Estimated by a model fitted to DFT

h-boron nitride in P63/mmc, fluorine incorporated on the nitrogen sublattice neighboring tantalum incorporated on the boron sublattice (FN–TaB) / ML-predicted HSE06 / E_bind for F_N^{×} + Ta_B′ → (F_N–Ta_B)′ (positive if bound) 4.03 eV
α-aluminum(III) oxide in R-3c, strontium incorporated on the aluminum sublattice neighboring zirconium incorporated on the aluminum sublattice (SrAl–ZrAl) / ML-estimated HSE06 (remark: shallow levels aren't counted) / trap level E_t − E_v (0/+1) 0.81 eV
diamond cubic Si in Fd-3m, Ag on Si's site next to interstitial K / ML-HSE06 / E_bind for Ag_Si^{×} + K_i^{•} → (Ag_Si–K_i)^{•} (positive if bound) 0.42 eV
zircon-type hafnium(IV) silicate, barium incorporated on the hafnium sublattice neighboring germanium incorporated on the silicon sublattice (BaHf–GeSi) / estimated HSE06 (remark: shallow levels aren't counted) / trap level E_t − E_v (-2/0) 1.54 eV
β-Si3N4 in P63/m, interstitial Be next to interstitial vanadium (V, which isn't a vacancy) / surrogate HSE06 / E_bind for Be_i^{••} + vanadium_i^{×} → (Be_i–vanadium_i)^{••} (positive if bound) 0.87 eV
anatase titanium(IV) oxide in I41/amd, copper incorporated on the titanium sublattice neighboring the sodium interstitial (Cu_Ti–Na_i) / ML-HSE06 / E_bind for Cu_Ti^{•} + Na_i^{•} → (Cu_Ti–Na_i)^{••} (positive if bound) 0.32 eV
cubic Y2O3 in Ia-3, Cl on O's site next to Ti on Y's site / ML-estimated HSE06 / E_bind for neutral defects (positive if bound) 1.27 eV
α-quartz silicon(IV) oxide, germanium incorporated on the silicon sublattice neighboring a silicon-on-oxygen antisite (GeSi–SiO) / ML-predicted HSE06 / E_bind for Ge_Si^{×} + Si_O′ → (Ge_Si–Si_O)′ (positive if bound) 1.64 eV
hexagonal lanthanum sesquioxide, migration of the C_La–Va_La pair, 2- charge state / estimated r²SCAN / migration barrier 1.91 eV
cuprite red copper oxide, Mo_i diffusion, neutral charge state / surrogate r²SCAN / migration barrier 0.69 eV
ZB gallium monoarsenide, niobium incorporated on the gallium sublattice neighboring tin incorporated on the gallium sublattice (NbGa–SnGa) / ML-predicted HSE06 (remark: shallow levels aren't counted) / trap level E_t − E_v (+2/+3) 0.11 eV
baddeleyite-type hafnium(IV) oxide, hydrogen interstitial neighboring the vanadium interstitial / surrogate HSE06 / E_bind for neutral defects (positive if bound) 2.4 eV
zinc-blende gallium monophosphide, sodium incorporated on the gallium sublattice neighboring oxygen incorporated on the phosphorus sublattice (NaGa–OP) / ML-estimated HSE06 (remark: shallow levels aren't counted) / trap level E_t − E_v (-1/0) 0.24 eV
alpha-gallium mononitride, arsenic incorporated on the gallium sublattice neighboring tin incorporated on the gallium sublattice (AsGa–SnGa) / ML-predicted HSE06 / E_bind for Fermi level at the conduction band minimum (positive if bound) 0.2 eV
baddeleyite (zirconium(IV) oxide), germanium incorporated on the zirconium sublattice neighboring silicon incorporated on the zirconium sublattice (GeZr–SiZr) / ML-predicted HSE06 (remark: shallow levels aren't counted) / trap level E_t − E_v (-3/-2) 5.18 eV
SiC in F-43m, Nb migration by the interstitial mechanism, 3C, charge +5 / ML-predicted HSE06 / migration barrier 3.5 eV
zinc-blende ZnS, migration of the Sr_Zn–Va_Zn pair, 2- charge state / ML-HSE06 / migration barrier 1.87 eV
zincite (zinc monoxide), beryllium incorporated on the zinc sublattice neighboring tantalum incorporated on the zinc sublattice (BeZn–TaZn) / ML-predicted HSE06 / E_bind for Be_Zn^{×} + Ta_Zn^{•} → (Be_Zn–Ta_Zn)^{•} (positive if bound) 0.15 eV
zinc-blende SiGe in F-43m, Pt on Ge's site next to Sn on Ge's site, an ordered alloy / ML-predicted HSE06 / E_bind for Pt_Ge^{×} + Sn_Ge^{×} → (Pt_Ge–Sn_Ge)^{×} (positive if bound) 0.14 eV
bixbyite diindium trioxide, carbon incorporated on the indium sublattice neighboring gallium incorporated on the indium sublattice (CIn–GaIn) / ML-estimated HSE06 (remark: shallow levels aren't counted) / trap level E_t − E_v (+1/+2) 0.63 eV
molybdenite (moly disulfide) in P63/mmc, tantalum incorporated on the molybdenum sublattice neighboring tantalum incorporated on the molybdenum sublattice (TaMo–TaMo) / ML-HSE06 (remark: shallow levels aren't counted) / trap level E_t − E_v (-2/-1) 0.36 eV
fluorite-type cobalt disilicide, He_i diffusion / ML-estimated r²SCAN / migration barrier 0.33 eV
beta-Ga2O3 in C2/m, Sr on Ga's site next to interstitial Fe / ML-estimated HSE06 / E_bind for Fermi level at the host's own trapped hole's level (positive if bound) 0.15 eV
sphalerite-type cadmium(II) telluride, fluorine incorporated on the tellurium sublattice neighboring manganese incorporated on the cadmium sublattice (FTe–MnCd) / ML-HSE06 / E_bind for F_Te^{•} + Mn_Cd′ → (F_Te–Mn_Cd)^{×} (positive if bound) 0.69 eV